Crystal & Symmetry & System & Functional & Remark & Ionization potential (IP) [eV] \\
\hline
Na2TlGdO4 & No. 69 & (110) facet & ML-r²SCAN & - & 4.7 \\
Cu4CdZnGe2O8 & No. 13 & (010) facet & ML-r²SCAN & - & 4.6 \\
Tl9Ge5Te9S2 & No. 15 & (12-1) facet & ML-r²SCAN+rVV10 & - & 4.6 \\
AgAu2TaW2O10 & No. 2 & (10-1) facet & ML-r²SCAN & - & 6.2 \\
Zn3TeSe2 & No. 9 & (010) facet & ML-r²SCAN+rVV10 & - & 5.8 \\
LiScSe2 & No. 194 & (0001) facet & ML-r²SCAN & - & 4.0 \\
AgBiSe2 & No. 166 & (01-15) facet & ML-r²SCAN+rVV10 & - & 4.7 \\
Bi3SbTe6 & P21/m & (100) surface & ML-r²SCAN & - & 5.0 \\
Bi2TeS2 & No. 166 & (0001) facet & ML-r²SCAN+D4 & - & 6.3 \\
RbBaTaO4 & No. 129 & (001) facet & ML-r²SCAN+rVV10 & - & 3.7 \\
Zn2LuO2As & No. 36 & (100) facet & ML-r²SCAN & - & 4.9 \\
Ge3Te2Se & No. 164 & (10-12) facet & ML-r²SCAN+rVV10 & - & 4.4 \\
KAgIn2Se4 & R-3m & (0001) surface & ML-r²SCAN+rVV10 & - & 2.1 \\
K11S16 & No. 115 & (110) facet & ML-r²SCAN+rVV10 & - & 3.7 \\
NaRb2MoF6 & No. 225 & (110) facet & ML-r²SCAN+U & - & 4.9 \\
Na3La2YS6 & No. 12 & (100) facet & ML-r²SCAN & - & 5.3 \\
TiSi3C4 & R3m & (11-20) surface & ML-r²SCAN & - & 5.2 \\
Sr2CrInSe4S & No. 160 & (11-20) facet & ML-r²SCAN+rVV10 & - & 4.7 \\
Cu2FeGeS4 & I-42m & (101) surface & ML-r²SCAN & - & 5.5 \\
BaCr2TiO6 & No. 63 & (001) facet & ML-r²SCAN & - & 2.5 \\
K2Sc2ZrSe6 & No. 12 & (111) facet & ML-r²SCAN+rVV10 & - & 5.1 \\
CuInI2Br2 & No. 1 & (111) facet & ML-r²SCAN+rVV10 & - & 5.9 \\
GaSi2C2N & P63mc & (10-10) surface & ML-r²SCAN & - & 5.2 \\
SmAg3Se3 & No. 148 & (0001) facet & ML-r²SCAN & 4f levels left out & 5.6 \\
ScInSe3 & R3m & (01-18) surface & ML-r²SCAN+rVV10 & - & 5.8 \\
CsK2CaH5 & No. 6 & (001) facet & ML-r²SCAN+rVV10 & - & 3.6 \\
RbH2PO3Se & No. 8 & (11-1) facet & ML-r²SCAN+rVV10 & - & 5.6 \\
Ba3Ta2Co2Ni8S9O9 & P-3m1 & (01-12) surface & ML-r²SCAN & - & 4.4 \\
InSiAs & No. 44 & (010) facet & ML-r²SCAN+rVV10 & - & 4.8 \\
HoAl3(BO3)4 & No. 155 & (01-12) facet & ML-r²SCAN & 4f levels left out & 7.1 \\
Ca3Y3N5 & No. 2 & (010) facet & ML-r²SCAN+rVV10 & - & 2.9 \\
CaPbF4 & P4/mmm & (115) surface & ML-r²SCAN & - & 6.9 \\